Estimated by a model fitted to DFT

| crystal | symmetry | case | functional | remark | result |
|---|---|---|---|---|---|
| β-Si3N4 | P63/m | P on Si's site next to Zr on Si's site | ML-predicted HSE06 | - | binding energy (positive if they attract) (between neutral defects) 1.32 eV |
| baddeleyite-type HfO₂ | - | B–Zr defect pair (B_Hf–Zr_Hf) | estimated HSE06 | shallow levels aren't counted | transition level above valence band (+1/0) 0.64 eV |
| wurtzite BeO | P6₃mc, hexagonal | As–Te defect pair (As_Be–Te_O) | surrogate HSE06 | - | binding energy (positive if they attract) (Fermi level at the valence band's top) -2.91 eV |
| tetragonal ZrO₂ | P4₂/nmc, tetragonal | C diffusing interstitially, charge state +4 | ML-estimated HSE06 | - | migration barrier 1.58 eV |